Surrogate-model predictions

Within ML-predicted r2SCAN+rVV10, the rhombohedral IrF$_3$ (0001)/cubic SiC$_2$N$_4$ (111) interface is found to have a work per unit area to separate the interface into two free surfaces of 1.57 J m⁻².

Within ML-predicted r2SCAN+rVV10, the cubic LaCd (110)/tetragonal HfH$_2$ (101) interface is found to have a work per unit area to separate the interface into two free surfaces of 1.7 J m⁻².

the hexagonal TaGe$_2$ (0001)/orthorhombic CrB (010) interface was studied in ML-predicted r2SCAN+rVV10, where its work per unit area to separate the interface into two free surfaces equals 4.47 J m⁻².

Within ML-predicted r2SCAN+rVV10, the hexagonal Ta$_2$AlC (0001)/cubic SrMg (100) interface is found to have a work per unit area to separate the interface into two free surfaces of 2.64 J m⁻².

Within ML-predicted r2SCAN+rVV10, CaWO$_4$ (001) covered by TiAl (101) (remark: this method failed a lab check: a work of adhesion's change between two substrates) is found to have a reversible work per unit area to separate the interface into two free surfaces of 1.44 J m⁻².

Within ML-predicted r2SCAN+rVV10, the cubic TiIr$_3$ (111)/cubic LiTl (110) interface is found to have a work per unit area to separate the interface into two free surfaces of 2.87 J m⁻².

Within ML-predicted r2SCAN+rVV10, the cubic LaH$_2$ (111)/cubic Pd$_3$Sn (100) interface is found to have a work per unit area to separate the interface into two free surfaces of 2.9 J m⁻².

Fd-3m MgCu2(100) on P42/mnm SnO2(100) was studied in ML-predicted r2SCAN+rVV10 (remark: this method failed a lab check: work of separation), where its work per unit area to separate the interface into two free surfaces equals 2.64 J m⁻².

Within ML-predicted r2SCAN+rVV10, Mo$_2$C (111) covered by La (001) (remark: this method has passed no lab check, and failed one on pairs that react) is found to have a reversible work per unit area to separate the interface into two free surfaces of 3.08 J m⁻².

the tetragonal ZnIn$_2$Te$_4$ (001)/orthorhombic CaPtO$_3$ (011) interface was studied in ML-predicted r2SCAN+rVV10, where its work per unit area to separate the interface into two free surfaces equals 1.35 J m⁻².

the hexagonal TaGe$_2$ (0001)/tetragonal KInTe$_2$ (110) interface was studied in ML-predicted r2SCAN+rVV10 (remark: this method failed a lab check: work of separation), where its work per unit area to separate the interface into two free surfaces equals 1.12 J m⁻².

the cubic V$_3$Sb (110)/cubic BaNbO$_3$ (100) interface was studied in ML-predicted r2SCAN+rVV10, where its work per unit area to separate the interface into two free surfaces equals 3.81 J m⁻².

Within ML-predicted r2SCAN+rVV10, the cubic BP (111)B/rhombohedral MgPSe$_3$ (0001) interface is found to have a work per unit area to separate the interface into two free surfaces of 0.72 J m⁻².

the tetragonal FePt (001)/tetragonal Cu$_2$ZnSnS$_4$ (100) interface was studied in ML-predicted r2SCAN+rVV10 (remark: this method failed a lab check: work of separation), where its work per unit area to separate the interface into two free surfaces equals 2.7 J m⁻².

Within ML-predicted r2SCAN+rVV10, the cubic SiGe (110)/orthorhombic Gd$_3$NbO$_7$ (100) interface is found to have a work per unit area to separate the interface into two free surfaces of 1.43 J m⁻².

Within ML-predicted r2SCAN+rVV10, Ni(001) on SrMoO4(001) (scheelite structure) (remark: this method failed a lab check: a work of adhesion's change between two substrates) is found to have a reversible work per unit area to separate the interface into two free surfaces of 1.15 J m⁻².

the hexagonal AlTi$_4$N$_3$ (0001)/cubic ScNi$_2$ (111) interface was studied in ML-predicted r2SCAN+rVV10, where its work per unit area to separate the interface into two free surfaces equals 4.99 J m⁻².

Within ML-predicted r2SCAN+rVV10, the cubic CaF$_2$ (110)/orthorhombic ZrGeTe$_4$ (010) interface is found to have a work per unit area to separate the interface into two free surfaces of 0.21 J m⁻².

Within ML-predicted r2SCAN+rVV10, the hexagonal Ru (10$\bar{1}$0)/orthorhombic AlTaO$_4$ (010) interface (remark: this method failed a lab check: work of separation) is found to have a work per unit area to separate the interface into two free surfaces of 1.7 J m⁻².

Within ML-predicted r2SCAN+rVV10, Pca21 HfO2(210) on C2/m Ga4GeO8(001) is found to have a work per unit area to separate the interface into two free surfaces of 1.54 J m⁻².

the cubic CuS$_2$ (110)/hexagonal Ti$_2$GaN (0001) interface was studied in ML-predicted r2SCAN+rVV10, where its work per unit area to separate the interface into two free surfaces equals 4.9 J m⁻².

the cubic Cu (100)/tetragonal Ni$_2$B (101) interface was studied in ML-predicted r2SCAN+rVV10, where its work per unit area to separate the interface into two free surfaces equals 3.92 J m⁻².

the tetragonal Mo$_5$Si$_3$ (100)/tetragonal Mn$_2$Au (001) interface was studied in ML-predicted r2SCAN+rVV10, where its work per unit area to separate the interface into two free surfaces equals 4.2 J m⁻².

Within ML-predicted r2SCAN+rVV10, the hexagonal La (0001)/orthorhombic Cr$_3$C (001) interface is found to have a work per unit area to separate the interface into two free surfaces of 3.09 J m⁻².